Calculated results with some random noise added

At the approximate DFT-r2SCAN level, He_i diffusion in corundum Al2O3 (q=0) shows a migration barrier (in all three dimensions) of 2.51 eV.

At the approximate DFT-HSE06 level, the Cu_i-In_Hf complex in monoclinic HfO2 (P21/c) (remark: the host may rearrange around In_Hf–Cu_i(-2); the host may rearrange around In_Hf–Cu_i(-3); some electrons of In_Hf–Cu_i(-3) may be the host's own; a lower state of In_Hf–Cu_i(-3) may be missing) shows a transition level above valence band (-2/-3) of 5.09 eV.